Surrogate-model predictions

formula; functional; remark; work per unit area to separate the interface into two free surfaces [J/m²]
hexagonal LaGa₂ (101̄1) on a cubic K₂O (111) substrate; estimated r²SCAN+rVV10; this method failed a lab check: work of separation; 0.89
tetragonal VNi₃ (112) on a tetragonal TiSb₂ (110) substrate; estimated r²SCAN+rVV10; -; 3.08
monoclinic Sr₂B₂O₅ (001) on a rhombohedral RbIO₃ (112̄0) substrate; estimated r²SCAN+rVV10; -; 0.62
I-42d MgGeP2(001) on F-43m AlAs(100); estimated r²SCAN+rVV10; -; 2.54
fcc Al (100) on a trigonal MgCl₂ (0001) substrate; estimated r²SCAN+rVV10; this method failed a lab check: work of separation; 0.2
hexagonal LaCu₂ (0001) on a rhombohedral Sb₂TeSe₂ (0001) substrate; estimated r²SCAN+rVV10; this method failed a lab check: work of separation; 1.54
scheelite-type SrZnF₄ (101) on a trigonal Li₂ZrF₆ (101̄0) substrate; estimated r²SCAN+rVV10; -; 0.84
Fm-3m Ir(111) on Pbca ZnAs(100); estimated r²SCAN+rVV10; this method failed a lab check: work of separation; 2.72